These calculated values have been blurred a little, so none is exact.

The electron barrier from Cd0.5Mg0.5Te into CdS0.1875Se0.3125Te0.5 for the Mg0.5Cd0.5Te/CdS0.1875Se0.3125Te0.5 heterojunction, strained to CdSe0.4375Te0.5625 (001), according to approximate HSE06 with spin–orbit coupling, is -0.78 eV.
Within approximate HSE06 with spin–orbit coupling, the electron barrier from AlP0.6875Sb0.3125 into GaAs0.8125P0.1875 for the AlSb0.3125P0.6875/GaP0.1875As0.8125 heterojunction, strained to GaAs (001) comes to about 0.12 eV.
With the approximate dielectric-dependent hybrid with spin–orbit coupling functional, the electron barrier from β-Al0.75In0.25GaO3 into β-Al1.25In0.5Ga0.25O3 for β-Al0.75In0.25GaO3/β-Al1.25In0.5Ga0.25O3 on β-Ga2O3(−201) works out to about 0.21 eV.
In approximate HSE06 with spin–orbit coupling, the electron barrier from InP0.4375Sb0.5625 into In0.125Al0.875Sb associated with the InSb0.5625P0.4375/Al0.875In0.125Sb heterojunction, strained to In0.6875Al0.3125Sb (001) is 0.69 eV.
Estimated electron barrier from AlAs0.75P0.25 into In0.125Ga0.875P for the AlP0.25As0.75/Ga0.875In0.125P heterojunction, strained to Al0.4375Ga0.5625As (001) (approximate HSE06 with spin–orbit coupling): -0.02 eV.
Going by approximate dielectric-dependent hybrid with spin–orbit coupling, the electron barrier from La0.5Y0.5LuO3 into Sr0.5Pb0.5ZrO3 for La0.5Y0.5LuO3/Sr0.5Pb0.5ZrO3 on Ba0.5Pb0.5ZrO3(001) (remark: this method failed a lab check: barrier for electrons) should be about -1.53 eV.
Within the approximate HSE06 with spin–orbit coupling approximation, the electron barrier from GaAs0.5625Sb0.4375 into GaAs0.75P0.25 for GaAs0.5625Sb0.4375/GaAs0.75P0.25 on GaAs(001) takes the value about -0.11 eV.
Approximate HSE06 with spin–orbit coupling predicts the electron barrier from GaN into In0.125Al0.4375Ga0.4375N for the GaN/In0.125Al0.4375Ga0.4375N heterojunction, strained to GaN (10−10) to be about 0.06 eV.
The predicted electron barrier from β-Al0.25Ga1.75O3 into β-Al1.25In0.5Ga0.25O3 for β-Al0.25Ga1.75O3/β-Al1.25In0.5Ga0.25O3 on β-Al0.25Ga1.75O3(010), using approximate dielectric-dependent hybrid with spin–orbit coupling, is 0.5 eV.
Next is GaAs0.5625P0.4375/In0.5625Ga0.4375P on AlAs0.9375P0.0625(001), where approximate HSE06 with spin–orbit coupling puts the electron barrier from GaAs0.5625P0.4375 into In0.5625Ga0.4375P at about -0.35 eV.
Entry for the In0.3125Al0.6875As0.375Sb0.625/In0.125Al0.6875Ga0.1875Sb heterojunction, strained to GaSb (001): approximate HSE06 with spin–orbit coupling electron barrier from In0.3125Al0.6875As0.375Sb0.625 into In0.125Al0.6875Ga0.1875Sb = about 0.17 eV.
This section concerns the Ga0.5625Al0.4375N/In0.0625Al0.75Ga0.1875N heterojunction, strained to GaN (0001), whose electron barrier from Al0.4375Ga0.5625N into In0.0625Al0.75Ga0.1875N in approximate HSE06 with spin–orbit coupling is 0.2 eV.
Using approximate HSE06 with spin–orbit coupling, we find that the electron barrier from In0.5Ga0.5P into In0.25Al0.75As0.75P0.25 for the Ga0.5In0.5P/In0.25Al0.75As0.75P0.25 heterojunction, strained to GaAs (001) is 0.25 eV.
The electron barrier from Ge into Si0.46875Ge0.53125 that approximate HSE06 with spin–orbit coupling assigns to the Ge/Ge0.53125Si0.46875 heterojunction, strained to Ge (001) is about -0.18 eV.
